Neural-network predictions for real and hypothetical materials

MgRh2SnS6 [R3] | ML-DFT-r2SCAN | F_vib(600 K) -93 meV per atom
Rb2BaSiS4 [I-42m] | ML-r2SCAN+rVV10 shifted to the HSE06 gap | Abbe number Vd 23.9
Sr6AlInNi [Fmm2] | ML-r2SCAN+rVV10 | worst-axis ρ0λ 56 ×10⁻¹⁶ Ω m²
Ni3(SeO3)2Cl2 [C2/m] | ML-r2SCAN+rVV10 | E(VB) − E(VB−1) in the spin channel of the valence-band maximum 0.053 eV
Cu2HgTe2Se [Imm2] | ML-r2SCAN+rVV10 | energy of formation including the spin-orbit interaction -0.08 eV/atom
RbY2AgS4 [Cmcm] | ML-r2SCAN+rVV10 shifted to the HSE06 gap | photon energy at which the direct absorption coefficient reaches 1 μm⁻¹ 2.88 eV
Tl5S2Cl [I4/mcm] | ML-r2SCAN+rVV10 | constant-volume specific heat (Cv, 298 K) 0.172 J g⁻¹ K⁻¹
melt-quenched amorphous TeBAlOx (Te:B:Al = 50:40:10) | ML-r2SCAN+rVV10 (remark: a learned potential made the glass) | average bond distance 1.767 Å